Estimated by a model fitted to DFT

compound	theory	remark	work of separation [J/m²]
LiGa(111) covered by PtAl(111)	estimated r²SCAN+rVV10	-	2.37
Rb₂Te(111) covered by Ir(100)	estimated r²SCAN+rVV10	this method failed a lab check: work of separation	1.23
XeIF₇(001) covered by tetragonal ZrO₂(001)	estimated r²SCAN+rVV10	-	0.32
P-3m1 La2O2Se(0001) on P42/nmc ZrO2(100)	estimated r²SCAN+rVV10	-	2.07
K₂PtS₂(011) covered by ZnO(101̄0)	estimated r²SCAN+rVV10	-	0.73
RbI(100) covered by NbRh₃(100)	estimated r²SCAN+rVV10	this method failed a lab check: work of separation	0.84
Pmn21 Ag3AsS4(010) on P-3m1 CaMg2As2(10-11)	estimated r²SCAN+rVV10	-	0.62
CaNb₂O₆(010) covered by CaZnF₄(001)	estimated r²SCAN+rVV10	-	1.27
ZrW₂(111) covered by LaMg₃(111)	estimated r²SCAN+rVV10	-	3.81
hexagonal BN(0001) covered by CaNb₂O₄(011)	estimated r²SCAN+rVV10	-	0.61
P-3m1 Sb2Te(0001) on Pnma Co2Si(001)	estimated r²SCAN+rVV10	-	1.69
NiAl(110) on N-ended Ti3AlN(001) (antiperovskite structure)	estimated r²SCAN+rVV10	this method has passed no lab check, and failed one on pairs that react	2.69
Sr₂Ge(001) covered by MgGeN₂(010)	estimated r²SCAN+rVV10	-	1.01
Fm-3m Al(111) on Pm-3m YZn(100)	estimated r²SCAN+rVV10	-	2.39
NiB(010) covered by W₂B(101)	estimated r²SCAN+rVV10	-	4.58
cubic ZrO₂(110) covered by YAg(110)	estimated r²SCAN+rVV10	this method failed a lab check: work of separation	2.76
P63/mmc Re(10-10) on Pm-3m YbHg(100)	estimated r²SCAN+rVV10	-	2.86
Th₂N₂Te(101) covered by AlB2-type YSi₂(112̄0)	estimated r²SCAN+rVV10	this method failed a lab check: work of separation	1.05
As₂Te₃(001) covered by ScGe(001)	estimated r²SCAN+rVV10	this method failed a lab check: work of separation	1.1
LiPd(101̄0) covered by Ta₃B₂(111)	estimated r²SCAN+rVV10	-	3.61
Pm-3m Ba3SnO(100) on Pm-3n Mo3Ge(100)	estimated r²SCAN+rVV10	-	2.04
Ca₂Ga₂O₅(010) covered by Ta₆S(001)	estimated r²SCAN+rVV10	this method failed a lab check: work of separation	2.76
LaRu₂(111) covered by ZrMo₂(111)	estimated r²SCAN+rVV10	-	4.86
Na₃OCl(100) covered by Na₂PtO₂(010)	estimated r²SCAN+rVV10	-	0.96
P63/mmc PdTe(0001) on P63/mcm Ti5Si3(10-10)	estimated r²SCAN+rVV10	-	3.93
TaRu(110) covered by Ta₃B₂(100)	estimated r²SCAN+rVV10	-	5.25
CeO₂(111) covered by CoGe(001)	estimated r²SCAN+rVV10	this method failed a lab check: work of separation	1.71
Pr₂O₂Te(101) covered by MnPt(110)	estimated r²SCAN+rVV10	this method failed a lab check: work of separation	1.2
P63/mmc AuSn(10-10) on C2/m NbSb2(001)	estimated r²SCAN+rVV10	-	1.9
YPd₃(100) covered by CoSi₂(110)	estimated r²SCAN+rVV10	-	3.58
bcc W(100) covered by PdSb₂(111)	estimated r²SCAN+rVV10	-	3.69
TaN(112̄0) [P6̄m2] covered by ThRh₃(111)	estimated r²SCAN+rVV10	-	4.4